1. Ba4Mo3O12(SeO3) (space group P1, triclinic): ML-r²SCAN estimated band gap with spin-orbit coupling 3.35 eV
2. Cs2UP2O9 (space group Pmmn): ML-r²SCAN estimated band gap with spin-orbit coupling 2.30 eV
3. NaHf2NSe2 (space group P-3m1, trigonal): ML-r²SCAN states at Fermi level 0.217 per eV per atom
4. CsTa(AsO4)2 (space group C2/m): ML-r2SCAN shifted to the HSE06 gap onset of direct absorption at 1 per μm 5.22 eV